Machine-learning estimates, not calculations

Q: What does estimated r2SCAN+rVV10 give for a film of I4/mmm NbPd₃(101) on Pnma BeAl₂O₄(010) (remark: this method failed a lab check: work of separation)?
A: The work of separation is 2.25 J/m².

Q: What does estimated r2SCAN+rVV10 give for a film of I4/mmm Ca₄Bi₂O(001) on R-3m Sr₂NI(0001)?
A: The work of separation is 0.23 J/m².